Estimated by a model fitted to DFT

Within ML-predicted r2SCAN+rVV10, a MgAl2O4 (100)/Sr2TiO4 (001) stack is found to have an ideal work of separation of 1.79 J m⁻².
a SrTiO3 (100)/AlAs (110) stack was studied in ML-predicted r2SCAN+rVV10, where its ideal work of separation equals 1.03 J m⁻².